Estimates, from a fitted model

Columns: ML-estimated thermal conductivity [W/(m K)]; ML-estimated melting point [K]
TmCoSn, 2.41, 1600
MnAsSe<sub>3</sub>, 3.41, 910
DyNiAs, 8.3, 1800
AgHSe, 0.75, 660
MnP<sub>3</sub>, 10.1, 1400
RbAg<sub>2</sub>I<sub>3</sub>, 0.164, 630
Ti<sub>1.007</sub>S<sub>0.4</sub>O<sub>1.6</sub>, 3.92, 1800
ZrSnTm, 11.3, 2100
CaFO3, 2.03, 870
Bi<sub>12</sub>Cd<sub>4</sub>Sm, 6.3, 610
Mg<sub>0.95</sub>Sr<sub>0.05</sub>P<sub>7</sub>, 5.1, 1000
Ho<sub>0.96</sub>Zr<sub>0.04</sub>CuP, 7.7, 1800
Ag<sub>9</sub>BiTe<sub>6</sub>, 0.228, 980
La<sub>0.437</sub>Li<sub>0.437</sub>Sr<sub>0.1237</sub>Ca<sub>0.0013</sub>TiO<sub>3</sub>, 1.92, 1900
FePdI<sub>2</sub>N<sub>7</sub>, 3.93, 610
Bi<sub>3</sub>NbS<sub>3.9</sub>Se<sub>0.1</sub>, 0.71, 1100
Sn2P2O9, 7.6, 1500
Cs<sub>2</sub>AgSb<sub>0.03</sub>Bi<sub>0.97</sub>Br<sub>6</sub>, 0.354, 820
HfSb<sub>0.03</sub>Ge<sub>0.97</sub>, 8.0, 2000
Tl4Be3O5, 2.92, 1100
Cs<sub>2</sub>Mg<sub>2</sub>Be<sub>3</sub>F<sub>12</sub>, 1.87, 980
TlSmS<sub>2</sub>, 1.20, 1600
Mn<sub>3</sub>Si<sub>2</sub>S<sub>6</sub>, 2.93, 1300
Gd<sub>3</sub>DyWO<sub>9</sub>, 1.44, 2200
SrMg2ZrHg2O7, 1.25, 1600
Eu2Si2O7, 4.99, 1900
SnPbO<sub>2</sub>, 3.03, 1200
CrS<sub>3</sub>Sn, 1.53, 1200
Ba<sub>0.86</sub>Cd<sub>0.14</sub>F<sub>2</sub>, 1.92, 1400
KAg<sub>5</sub>Te<sub>3</sub>, 0.210, 1000
Li<sub>3</sub>CeMg<sub>2</sub>Ag<sub>2</sub>Sb<sub>4</sub>, 1.49, 1200
Ti<sub>5</sub>CoSb<sub>3</sub>, 5.7, 1800